Q: What does ML-r2SCAN+rVV10 give for glassy Al-S-P-Ge (26 at.% S, 17 at.% P and 3 at.% Ge, balance Al) (remark: a learned potential made the glass)?
A: The elastic modulus is 68 GPa.

Q: What does ML-GGA-PBEsol give for the (100) surface of Mn5Fe in Cm?
A: The specific surface energy is 3.3 J/m².

Task: estimate the ML-r2SCAN+rVV10 result for dilute B at a substitutional site in Zn in P63/mmc, no. 194.
Answer: impurity solution energy relative to its pure element 1.6 eV

Task: estimate the ML-HSE06 result for chromium manganese tungsten oxide (CrMnWO₆) in P4₂nm.
Answer: ε∞ 6.4

Task: estimate the ML-HSE06 result for a Li_{Mg} center in magnesium vanadium nitride (Mg₂VN₃) in Cmc2₁ (remark: further charges may be stable).
Answer: (−/0) acceptor level above the valence band 0.4 eV

Task: estimate the ML-r²SCAN result for a v_{Ir}⁰ center in zirconium iridium boride (Zr₂Ir₂B₃) in Cmcm (Ir-rich growth conditions).
Answer: E_f 2.5 eV

Q: What does ML-r2SCAN+rVV10 give for K3RbCrCu3O24 in C2/c?
A: The bulk elastic modulus is 22 GPa.

Q: What does ML-r²SCAN give for barium strontium platinum oxide (BaSr₂PtO₆) in P2₁/c?
A: The bulk elastic modulus is 90 GPa.